Predictions of a model fitted to DFT for real and hypothetical materials (not first-principles results).

ML-r²SCAN run on WTi3Si4Sb4 in P4/nmm, No. 129, (001)-oriented surface finished: work function = 4.82 eV
ML-r²SCAN run on Ir8FeGa3Sc9Hf3 in Cmmm, No. 65, (010)-oriented surface finished: work function = 3.88 eV
ML-r2SCAN+rVV10 run on Sn2PtPd in Cmcm, No. 63, (113)-oriented surface finished: work function = 4.62 eV
ML-r²SCAN run on In2Pd3S2 in R-3m, No. 166, (21-31)-oriented surface finished: work function = 4.71 eV